Neural-network predictions for materials that may not exist.

compound & symmetry & case & method & remark & result \\
\hline
amorphous Ga0.8Nd0.2O1.5 in contact with Si & - & - & ML-r2SCAN with hybrid band edges & a learned potential made the glass; this method failed a lab check; 4f levels left out & conduction band offset (Ga0.8Nd0.2O1.5 relative to Si) 0.07 eV \\
CsNaPtS2 & Imm2 & - & ML-r2SCAN+rVV10 & - & mh 1.44 mₑ \\
La2MoO6 & I4_1/acd & point defect N_O & an ML model of the study of a defect (r2SCAN, against HSE06's band edges, with one trapped carrier's self-interaction removed) & further charges may be stable & ΔEf of the defect at midgap under optimal growth conditions for its formation 2.13 eV \\
P11H12Cl2 & P-1 & - & ML-r2SCAN+rVV10 & - & mh 4.4 mₑ \\
ZnInCl3 & P1 & - & ML-r2SCAN+rVV10 & - & mh 1.84 mₑ \\
AuMo2 & Fd-3m & - & ML-DFT (r2SCAN) & - & electrical resistivity at 300 K 21.6 μΩ cm \\
Hf2CuGeBr6F6 & Pmmn & - & ML-DFT (r2SCAN) & - & me* 10.9 mₑ \\
(001)-oriented Sn3C2O surface & C2/m & - & ML-r2SCAN+rVV10 & - & specific surface energy 0.31 J/m² \\
Sr4Ca4CoCu3Sb8 & P2_1/c & - & ML-r2SCAN+rVV10 & without LO-TO splitting & highest Γ-point phonon frequency 230 cm^-1 \\
SrCuGe3 & I4mm & - & ML-PBEsol + spin-orbit coupling & - & electrical resistivity at 300 K 17.5 μΩ cm \\
(001)-oriented ordered InAs0.5P0.5 surface & P-4m2 & - & ML-DFT (r2SCAN) & - & VBM depth below vacuum 5.11 eV \\
PtTi2O5 & Cmcm & - & ML-r2SCAN+U & - & E_f -2.51 eV atom⁻¹ \\
non-crystalline Sb24Te17Se59 (at.%) & - & - & an ML model of a learned potential & - & density ρ 5.19 g/cc \\
SnO(001) (litharge structure)/Rh(001) interface & - & - & ML-r2SCAN+rVV10 with HSE06 band edges & - & electron Schottky barrier 0.06 eV \\
(221)-oriented Mn6CoRu surface & Cmmm & - & ML-DFT (r2SCAN) & - & WF 4.52 eV \\
crystalline MoWC2 gate on amorphous Al2O3 & - & - & ML-DFT (r2SCAN) & a learned potential made the glass & rigid work of separation 0.96 J/m² \\
FrNa2InF6 & R3 & - & ML-DFT (r2SCAN) & - & E_f -2.94 eV atom⁻¹ \\
Ba4CuN3 & P2_1/c & - & ML-DFT (r2SCAN) & without LO-TO splitting & highest Γ-point phonon frequency 573 cm^-1 \\
MgLa2Pd2 & P4/mbm & - & ML-DFT (r2SCAN) & - & modulus of rigidity (G) 19.8 GPa \\
hexagonal NbN(10-10) on a hexagonal WSe2(0001) substrate & - & - & ML-r2SCAN+rVV10 with HSE06 band edges & this method failed a lab check & electron Schottky barrier 1.48 eV \\
Ni2Ru5 & C2/c & - & ML-DFT (r2SCAN) & - & estimated E_gap 0.00 eV \\
Mo with O in solid solution (600 K) & - & - & ML-DFT (r2SCAN) & - & Gibbs free energy of grain boundary segregation -2.68 eV \\
Zr2SeS2 & C2/m & - & ML-DFT (r2SCAN) & - & E_f -1.73 eV atom⁻¹ \\
rhombohedral Ga2O3(10-11) deposited on tetragonal Ga2AsP(001) [zincblende (100)] & - & - & ML-r2SCAN+rVV10 with HSE06 band edges & - & valence band offset (Ga2O3 relative to Ga2AsP) -3.54 eV \\